# Neural-network predictions for real and hypothetical materials (not calculations)

Calculations on the Si(001)/ZrRuSi interface with ML-r²SCAN with HSE06 band edges (remark: this method failed a lab check) yield an electron Schottky barrier of 0.27 eV.
With ML-r²SCAN with HSE06 band edges, we obtain for the Si(110)/ScSb interface (remark: this method failed a lab check) an electron Schottky barrier of 0.46 eV.
Calculations on the InAlAs₂(001)/Ti₄P₃ interface with ML-r²SCAN with HSE06 band edges (remark: this method failed a lab check) yield an electron Schottky barrier of 0.60 eV.
Calculations on the GaSb(110)/ZrCr₂ interface with ML-r²SCAN with HSE06 band edges (remark: this method failed a lab check) yield an electron Schottky barrier of 0.29 eV.
With ML-r²SCAN with HSE06 band edges, we obtain for the In₂AsP(001)/Ti₂N interface (remark: this method failed a lab check) an electron Schottky barrier of -0.05 eV.
Calculations on ScNiGa2 on diamond(110) with ML-r²SCAN with HSE06 band edges (remark: this method failed a lab check) yield an electron Schottky barrier of 4.22 eV.
With ML-r²SCAN with HSE06 band edges, we obtain for the AlGaAs₂(001)/TaAl₃ interface (remark: this method failed a lab check) an electron Schottky barrier of 0.68 eV.
With ML-r²SCAN with HSE06 band edges, we obtain for MoIr3 on Ge(001) (remark: this method failed a lab check) an electron Schottky barrier of 0.58 eV.
With ML-r²SCAN with HSE06 band edges, we obtain for TaCr2 on β-Ga2O3(100) (remark: this method failed a lab check) an electron Schottky barrier of 0.30 eV.
Calculations on ScPd on diamond(111) with ML-r²SCAN with HSE06 band edges (remark: this method failed a lab check) yield an electron Schottky barrier of 4.15 eV.
With ML-r²SCAN with HSE06 band edges, we obtain for the ZnO(0001̄)/MoB interface (remark: this method failed a lab check) an electron Schottky barrier of -0.18 eV.
Calculations on the β-Ga₂O₃(2̄01)/C₄₉-TiSi₂ interface with ML-r²SCAN with HSE06 band edges (remark: this method failed a lab check) yield an electron Schottky barrier of -0.14 eV.
With ML-r²SCAN with HSE06 band edges, we obtain for the Si(111)/SnP₃ interface, with Li segregated at the interface (remark: this method failed a lab check) an electron Schottky barrier of 0.25 eV.
Calculations on the O-terminated diamond(111)/C₄₉-TiSi₂ interface with ML-r²SCAN with HSE06 band edges (remark: this method failed a lab check) yield an electron Schottky barrier of 3.24 eV.
With ML-r²SCAN with HSE06 band edges, we obtain for the SiGe(110)/Y₂C interface (remark: this method failed a lab check) an electron Schottky barrier of 0.61 eV.
Calculations on the F-terminated diamond(110)/RhGe interface with ML-r²SCAN with HSE06 band edges (remark: this method failed a lab check) yield an electron Schottky barrier of 0.98 eV.
With ML-r²SCAN with HSE06 band edges, we obtain for TiGa3 on Si(111), with segregated Pd (remark: this method failed a lab check) an electron Schottky barrier of 0.51 eV.
Calculations on the Ge(111)/HfSi₂ interface with ML-r²SCAN with HSE06 band edges (remark: this method failed a lab check) yield an electron Schottky barrier of 0.52 eV.
Calculations on the GaAs(001)/LaRu₂ interface with ML-r²SCAN with HSE06 band edges (remark: this method failed a lab check) yield an electron Schottky barrier of 0.39 eV.
Calculations on the c-BN(110)/Hf₂Ga₃ interface with ML-r²SCAN with HSE06 band edges (remark: this method failed a lab check) yield an electron Schottky barrier of 3.03 eV.
With ML-r²SCAN with HSE06 band edges, we obtain for the AlGaAs₂(110)/CrB interface (remark: this method failed a lab check) an electron Schottky barrier of 0.67 eV.
Calculations on GdSi2 on InGaP2(110) with ML-r²SCAN with HSE06 band edges (remark: this method failed a lab check; 4f levels left out) yield an electron Schottky barrier of 0.85 eV.
With ML-r²SCAN with HSE06 band edges, we obtain for the 4H-SiC(0001)/Ta interface (remark: this method failed a lab check) an electron Schottky barrier of 0.80 eV.
Calculations on the GaN(101̄0)/Co₂Si interface with ML-r²SCAN with HSE06 band edges (remark: this method failed a lab check) yield an electron Schottky barrier of 1.03 eV.
With ML-r²SCAN with HSE06 band edges, we obtain for the N-terminated diamond(001)/PdTe₂ interface (remark: this method failed a lab check) an electron Schottky barrier of 3.21 eV.
With ML-r²SCAN with HSE06 band edges, we obtain for the ZnO(0001̄)/TaSi₂ interface (remark: this method failed a lab check) an electron Schottky barrier of -0.01 eV.
With ML-r²SCAN with HSE06 band edges, we obtain for MgY on 4H-SiC(000-1) (remark: this method failed a lab check) an electron Schottky barrier of 1.81 eV.
With ML-r²SCAN with HSE06 band edges, we obtain for the N-terminated diamond(001)/Be interface (remark: this method failed a lab check) an electron Schottky barrier of 3.17 eV.
With ML-r²SCAN with HSE06 band edges, we obtain for the AlGaAs₂(001)/Zr₂Ni interface (remark: this method failed a lab check) an electron Schottky barrier of 0.78 eV.
Calculations on PtPb4 on Si(111) with ML-r²SCAN with HSE06 band edges (remark: this method failed a lab check) yield an electron Schottky barrier of 0.70 eV.
Calculations on the 3C-SiC(110)/PtAl₂ interface with ML-r²SCAN with HSE06 band edges (remark: this method failed a lab check) yield an electron Schottky barrier of 0.86 eV.
With ML-r²SCAN with HSE06 band edges, we obtain for the AlGaN₂(101̄0)/Mg₂Au interface (remark: this method failed a lab check) an electron Schottky barrier of 2.11 eV.